Estimates for ideal, clean interfaces

compound  theory  work of separation [J m-2]
AlN(112̄0) grown on ZnPdF₆(011̄2)  ML-r²SCAN+rVV10  2.6